# Properties predicted by machine learning for possibly hypothetical materials (not calculations)

| Crystal | Space group | Method | Phonon free energy Fph(100 K) [meV atom⁻¹] |
|---|---|---|---|
| GdTlIn2F12 (gadolinium thallium indium fluoride) | I4/m, no. 87 | ML-r2SCAN | 42.6 |
| TbLaI4Cl4 | I-42d, no. 122 | ML-r2SCAN+rVV10 | 11.0 |
| Mg2SrSi2O7 | I4/mmm, no. 139 | ML-r2SCAN | 81.7 |
| NaMgSb3PS7 | P4/mmm | ML-r2SCAN+rVV10 | 30.2 |
| CrO3 (chromium oxide) | Pnma, no. 62 | ML-r2SCAN+rVV10 | 78.5 |
| LiLa2WO6 (lithium lanthanum tungsten oxide) | P21/c, no. 14 | ML-r2SCAN+U | 55.4 |
| VRhRuSi (vanadium rhodium ruthenium silicide) | F-43m, no. 216 | ML-r2SCAN | 39.0 |
| EuF3 (europium fluoride) | Pm-3m, no. 221 | ML-r2SCAN | 37.0 |
| Y2InRuO7 (yttrium indium ruthenium oxide) | Imma, no. 74 | ML-r2SCAN+U | 61.5 |
| Cs6Bi6As2S17 | Cm | ML-r2SCAN+rVV10 | 19.2 |
| GaMnSe (gallium manganese selenide) | R-3m, no. 166 | ML-r2SCAN+rVV10 | 21.3 |
| TiSnO4 (titanium tin oxide) | Cm, no. 8 | ML-r2SCAN | 70.5 |
| CoBO3 | R-3c, no. 167 | ML-r2SCAN+U | 112.5 |
| Ti3CuGa3 | C2/m | ML-r2SCAN | 32.4 |
| Mn2CoAl | Imm2 | ML-r2SCAN | 40.8 |
| Zr17Sn3N20 (zirconium tin nitride) | Fd-3m, no. 227 | ML-r2SCAN | 59.2 |
| LiPuCl5 | C2/c | ML-r2SCAN+U+rVV10 | 25.0 |
| Zn12K3As11S3 | Cm, no. 8 | ML-r2SCAN+rVV10 | 23.7 |
| TlO2 (thallium oxide) | Pnnm, no. 58 | ML-r2SCAN | 47.6 |
| Co15TiO17 (cobalt titanium oxide) | C2/m, no. 12 | ML-r2SCAN+rVV10 | 57.1 |
| V3Tl2Li3Br9Cl6 | P21/c, no. 14 | ML-r2SCAN+U+rVV10 | 19.6 |
| K2Na3Hg5Bi5 intermetallic | P2, no. 3 | ML-r2SCAN+rVV10 | 0.1 |
| Zr3Fe4Si4 | Immm | ML-r2SCAN | 42.2 |
| Co3SiC | Pm-3m, no. 221 | ML-r2SCAN | 55.2 |